{"compound": "Ba₃Np₂O₄N₃", "space_group": "C2/c, #15", "method": "ML-r2SCAN", "effective mass of electrons [mₑ]": 3.3}
{"compound": "SrH2Te2O8", "space_group": "C2/c", "method": "ML-r2SCAN", "effective mass of electrons [mₑ]": 0.56}